Surrogate-model predictions for materials that may not exist (not calculations):

formula; space group; case; method; remark; result
BaY4MgZn6Au2; Pm; -; ML-DFT (r2SCAN); -; Drude plasma frequency 3.04 eV
GaAl2PN4; Pmn21; missing nitrogen atom (VN); ML-r2SCAN with HSE06 band edges; further charges may be stable; (+1/0) charge transition level above the VBM 2.73 eV
TmCuSi; Fdd2; (011) surface; ML-DFT (r2SCAN); -; E_surf 1.51 J/m2
Na2HgO2(110) covered by CaGe2O5(10-1), coincidence cell 2; -; -; ML-r2SCAN+rVV10 with HSE06 band edges; -; VBM of the film relative to the substrate -0.75 eV
Mg2BaTe3; Cmcm; substitutional antimony impurity at the tellurium site (SbTe), in the growth that favours it most; ML-r2SCAN with HSE06 band edges; further charges may be stable; formation energy (EF = Eg/2) 0.83 eV
Sr3Ba2O5; P-3m1; -; ML-hybrid DFT (HSE06); -; estimated Eg 4.02 eV
amorphous Si38Mg33Ti29 oxide; -; -; ML-DFT (r2SCAN); a learned potential made the glass; formation energy -2.98 eV per atom
Sr6Cr4Ni3As3N5; P4/mmm; -; ML-hybrid DFT (HSE06); -; estimated Eg 0.00 eV
CaZr(BO3)2; R-3; at 300 K; ML-DFT (r2SCAN); -; lattice contribution to thermal conductivity in the isotopically pure limit 7.1 W m⁻¹ K⁻¹
CuAlSe2(110) covered by LiF(100); -; -; ML-r2SCAN+rVV10 with HSE06 band edges; -; VBM of the film relative to the substrate -5.38 eV
Na6Ba3Cs6As4P2; P-62m; (11-21)-oriented surface; ML-r2SCAN+rVV10; -; IP 2.01 eV
SrCaSb2H2S2F8; P1; -; ML-hybrid DFT (HSE06); -; estimated Eg 4.40 eV
Pm-3m LaPd3(111) on Pnma SrV2O6(100); -; -; ML-r2SCAN+rVV10 with HSE06 band edges; this method failed a lab check; n-SBH 0.48 eV
Ni2PrSi; Pnma; (201)-oriented surface; ML-DFT (r2SCAN); -; E_surf 1.39 J/m2
amorphous 92.3Ta2O5–7.7TiO2 (mol%); -; -; ML-r2SCAN with HSE06's shift; "a learned potential made the glass; this method failed a lab check"; estimated Tauc gap 4.60 eV
Eu contact to 3C-SiC(110); -; -; ML-DFT (r2SCAN); -; γ_int 1.16 J/m2
NiSi3P4(100) covered by SrTiO3(100); -; -; ML-r2SCAN+rVV10 with HSE06 band edges; -; VBM of the film relative to the substrate -2.06 eV
a-Si0.79Mg0.21O0.256N1.023; -; -; ML-r2SCAN+rVV10; a learned potential made the glass; formation energy -1.46 eV per atom
AlCr8Ta2Hf; P3m1; -; ML-DFT (r2SCAN); -; formation energy 0.08 eV per atom
BaSb2O4; P42/mbc; -; ML-DFT (r2SCAN); -; isotope-pure κph at room temperature, averaged over directions (BTE, r2SCAN) 1.73 W m⁻¹ K⁻¹
Sr2Nb3O9H; P21/m; -; ML-r2SCAN+U; -; shear modulus G 53 GPa
Zn0.3125Cd0.6875Te/Zn0.1875Cd0.5Mg0.3125Te heterojunction on a (110) MgTe substrate; -; -; ML-HSE06 + SOC; this method failed a lab check; VBM of the first layer relative to the second layer 0.24 eV
In0.3125Ga0.6875As/AlAs0.125P0.875 heterojunction on a (110) AlSb substrate; -; -; ML-HSE06 + SOC; this method failed a lab check; VBM of the first layer relative to the second layer 0.54 eV
Zr3HfSc6; P21/m; -; ML-DFT (r2SCAN); -; Drude plasma frequency 1.87 eV
LaTiAl11GeRh3; Cmme; -; ML-DFT (r2SCAN); -; bulk modulus K 125 GPa
Ga3Al4Mn6Ca3; P1; -; ML-DFT (r2SCAN); -; formation energy -0.28 eV per atom
Aea2 Si2CN4(100) on P4/nmm BiOF(001), fit 2; -; -; ML-r2SCAN+rVV10; this method failed a lab check; W_sep 1.03 J/m2
AsS; P-6m2; -; ML-DFT (r2SCAN); -; average linear thermal expansivity at room temperature 21.4 10⁻⁶/K
GaLaOS2; Pca21; -; ML-DFT (r2SCAN); without LO-TO splitting; highest-frequency Γ mode without LO–TO splitting 530 cm⁻¹
a-Ga15Si20Se65; -; -; ML-r2SCAN+D3; a learned potential made the glass; estimated band gap Eg excluding band-tail states 2.05 eV
PtC; P3; -; ML-DFT (r2SCAN); -; bulk modulus K 217 GPa
Mn3Ge2Br5O5; Pmmn; -; ML-r2SCAN+U+rVV10 and HSE06; -; ε_inf 3.43